Machine-learning estimates, not calculations

## tetragonal NbPd3(001) on an orthorhombic Pd3Te2(021) substrate
ML-r2SCAN+rVV10 results
work per unit area to separate the interface into two free surfaces: 3.53 J m⁻²

## monoclinic NbAs2(10-1) on an anti-ThCr2Si2-type La2BiO2(103) substrate
ML-r2SCAN+rVV10 results
work per unit area to separate the interface into two free surfaces: 1 J m⁻²

## monoclinic XeF3(11-1) on a cubic BaSnO3(100) substrate
ML-r2SCAN+rVV10 results
work per unit area to separate the interface into two free surfaces: 0.72 J m⁻²

## antifluorite Rh2P(100) on a monoclinic Pt3Si(110) substrate
ML-r2SCAN+rVV10 results
work per unit area to separate the interface into two free surfaces: 4.07 J m⁻²

## cubic Ir(111) on a rhombohedral KErS2(0001) substrate
ML-r2SCAN+rVV10 results
remark: this method failed a lab check: work of separation
work per unit area to separate the interface into two free surfaces: 0.48 J m⁻²

## rhombohedral Bi3Se4(0001) on a cubic NbC(100) substrate
ML-r2SCAN+rVV10 results
work per unit area to separate the interface into two free surfaces: 0.86 J m⁻²

## cubic SrPd2(100) on an orthorhombic CaCl2(010) substrate
ML-r2SCAN+rVV10 results
remark: this method failed a lab check: work of separation
work per unit area to separate the interface into two free surfaces: 0.59 J m⁻²

## trigonal SnSe2(0001) on an orthorhombic Pb3O4(100) substrate
ML-r2SCAN+rVV10 results
work per unit area to separate the interface into two free surfaces: 0.24 J m⁻²

## tetragonal Zr3GeO8(101) on a γ-Ca2GeO4(010) substrate
ML-r2SCAN+rVV10 results
work per unit area to separate the interface into two free surfaces: 2.17 J m⁻²

## orthorhombic Ru5Si3(110) on an orthorhombic Sb2S3(100) substrate
ML-r2SCAN+rVV10 results
remark: this method failed a lab check: work of separation
work per unit area to separate the interface into two free surfaces: 1.93 J m⁻²

## CaCu5-type ThIr5(10-10) on an orthorhombic TiGe2(010) substrate
ML-r2SCAN+rVV10 results
work per unit area to separate the interface into two free surfaces: 3.68 J m⁻²

## cubic PdCu3(111) on a trigonal Sb2Te(0001) substrate
ML-r2SCAN+rVV10 results
work per unit area to separate the interface into two free surfaces: 1.46 J m⁻²